Surrogate-model predictions

[ML-estimated r2SCAN] rhombohedral YOF, +2 state of diffusing Ti interstitials: hopping barrier for long-range diffusion = 1.74 eV
[ML-r2SCAN] BAs (space group F-43m), germanium migration by the vacancy mechanism, zinc-blende, on B's site, paired with a vacancy of B, charge 0: migration energy = 4.06 eV
[surrogate r2SCAN] SnO (space group P4/nmm), C_O bound to a nearest-neighbour O vacancy in the -2 charge state, tetragonal: migration barrier = 2.05 eV
[surrogate HSE06] SiC (space group P63mc), interstitial Ni [+2], 4H: diffusion barrier = 2.27 eV
[ML-estimated HSE06] GaSb (space group F-43m), migration of interstitial molybdenum, zinc-blende, charge +3: kinetic barrier to long-range diffusion = 1.63 eV
[estimated r2SCAN] GaAs (space group F-43m), P_As-V_As pair with charge -2, zinc-blende: migration barrier = 2.83 eV
[ML-predicted r2SCAN] fluorite-type CoSi2, substitutional Al on the Si sublattice diffusing with a Si vacancy: migration barrier = 1.96 eV
[surrogate r2SCAN] Y3Al5O12, As on O moving with a neighbouring V_O in the -1 charge state, garnet: hopping barrier for long-range diffusion = 3.61 eV
[surrogate HSE06] YF3 (space group Pnma), Pd(i)(+2), orthorhombic: migration enthalpy = 1.81 eV
[ML-estimated r2SCAN] InP (space group F-43m), interstitial Cu diffusion, zinc-blende, charge +2: diffusion barrier = 0.69 eV
[estimated r2SCAN] ZnSe (space group F-43m), La migration by the vacancy mechanism, zinc-blende, on Zn's site, paired with a vacancy of Zn, charge -1: migration barrier = 1.8 eV
[ML-predicted r2SCAN] C (space group Fd-3m), diffusing Ru interstitials [+1], diamond-cubic: migration barrier = 2.82 eV
[ML-predicted r2SCAN] HfO2 (space group Pca21), interstitial Fe atom [+3], polar orthorhombic: migration barrier = 2.84 eV
[ML-predicted r2SCAN] AlAs, Ta_Al with a neighbouring V_Al [-2], zinc-blende: diffusion barrier = 2.06 eV
[ML-predicted r2SCAN] TiN, vacancy-assisted Sc on Ti sites (with V_Ti), rock-salt: kinetic barrier to long-range diffusion = 4.03 eV
[estimated r2SCAN] Ge, Ca_Ge with a neighbouring V_Ge [-2], diamond-cubic: activation energy for migration = 1.91 eV
[ML-predicted r2SCAN] wurtzite GaN, Fe(Ga) diffusing via V(Ga) with charge -1: migration energy = 2.42 eV
[surrogate HSE06] wurtzite ZnO, +3 state of interstitial Y atoms: activation energy for migration = 1.1 eV
[ML-estimated r2SCAN] TiO2 (space group P42/mnm), interstitial Mn diffusion, rutile, charge +1: migration enthalpy = 1.18 eV
[ML-predicted HSE06] SnO2 (space group P42/mnm), Fe in interstitial configuration [+2], rutile: long-range migration barrier = 0.59 eV
[ML-predicted HSE06] β-Si3N4, interstitial Sb atoms with charge +1: migration barrier = 0.09 eV
[ML-estimated r2SCAN] bulk hexagonal BN, +1 state of I(i): energy barrier for diffusion (excluding formation) = 0.23 eV
[ML-r2SCAN] SiGe, ordered as zinc blende (the real alloy is random), Al_int(+3): long-range migration barrier = 0.93 eV
[ML-predicted r2SCAN] ZnTe, Ga atom at an interstitial site [+1], zinc-blende: migration barrier = 1 eV